Estimated by a model fitted to DFT

cubic FeCo(110)/triclinic Nb<sub>2</sub>Se<sub>9</sub>(001) stack / estimated r2SCAN+rVV10 (remark: this method failed a lab check: work of separation) / work of separation 1.98 J/m^2
orthorhombic WP<sub>2</sub>(021)/cubic Ag(111) stack / estimated r2SCAN+rVV10 / work of separation 1.55 J/m^2
P4/mmm BaNb4O6(001) on Fm-3m LiI(100) / estimated r2SCAN+rVV10 (remark: this method failed a lab check: work of separation) / work of separation 0.79 J/m^2
P63mc MoN(10-10) on I4/mmm Bi2O2Te(101) / estimated r2SCAN+rVV10 (remark: this method failed a lab check: work of separation) / work of separation 1.53 J/m^2
monoclinic SrNb<sub>2</sub>O<sub>6</sub>(010)/cubic BaF<sub>2</sub>(110) stack / estimated r2SCAN+rVV10 / work of separation 0.67 J/m^2
hexagonal Ta<sub>4</sub>AlC<sub>3</sub>(0001)/cubic Cu(111) stack / estimated r2SCAN+rVV10 / work of separation 4.33 J/m^2
Fd-3m Si(111) on R-3c CaCO3(0001) / estimated r2SCAN+rVV10 / work of separation 1.06 J/m^2
F-43m HfPdSn(110) on Pnma GdScO3(100) / estimated r2SCAN+rVV10 / work of separation 1.81 J/m^2
cubic Ir(100)/cubic Pt(111) stack / estimated r2SCAN+rVV10 / work of separation 4.96 J/m^2
tetragonal TaP(101)/cubic Au(111) stack / estimated r2SCAN+rVV10 / work of separation 2.56 J/m^2
hexagonal LaGa<sub>2</sub>(10-12)/cubic Ge(100) stack / estimated r2SCAN+rVV10 (remark: this method failed a lab check: work of separation) / work of separation 2.08 J/m^2
TiO<sub>2</sub>(100) [P4<sub>2</sub>/mnm]/monoclinic GdTaO<sub>4</sub>(010) stack / estimated r2SCAN+rVV10 / work of separation 1.16 J/m^2
P4/mbm Ta3B2(100) on Fm-3m GeTe(110) / estimated r2SCAN+rVV10 (remark: this method failed a lab check: work of separation) / work of separation 2.79 J/m^2
cubic YNi<sub>2</sub>(100)/cubic TiW(100) [bcc (100)] stack / estimated r2SCAN+rVV10 / work of separation 3.6 J/m^2
Pm-3m LaMg(100) on Pm-3m Ba3SnO(100) / estimated r2SCAN+rVV10 / work of separation 1.49 J/m^2
cubic CsAu(110)/cubic MnO(100) stack / estimated r2SCAN+rVV10 / work of separation 0.54 J/m^2
Fm-3m Mg2Ge(110) on Fd-3m MgRh2O4(110) / estimated r2SCAN+rVV10 / work of separation 3.4 J/m^2
Al(111) bonded to SrO(001) (rock salt structure) / estimated r2SCAN+rVV10 (remark: this method failed a lab check: a work of adhesion's change between two substrates) / work of separation 0.99 J/m^2
I4/mmm TiAl3(101) on Pnma Ni2Si(001) / estimated r2SCAN+rVV10 / work of separation 4.51 J/m^2
tetragonal NbAs(001)/trigonal TiS<sub>2</sub>(0001) stack / estimated r2SCAN+rVV10 (remark: this method failed a lab check: work of separation) / work of separation 2.74 J/m^2
monoclinic TiO(201)/cubic Na(110) stack / estimated r2SCAN+rVV10 / work of separation 0.87 J/m^2
rhombohedral B<sub>6</sub>O(01-12)/tetragonal WO<sub>3</sub>(001) stack / estimated r2SCAN+rVV10 / work of separation 1.79 J/m^2
Fe(110) bonded to Li<sub>2</sub>SiO<sub>3</sub>(100) (lithium metasilicate structure) / estimated r2SCAN+rVV10 (remark: this method failed a lab check: a work of adhesion's change between two substrates) / work of separation 0.73 J/m^2
tetragonal Nb<sub>5</sub>Te<sub>4</sub>(100)/cubic RuAl(110) stack / estimated r2SCAN+rVV10 / work of separation 1.24 J/m^2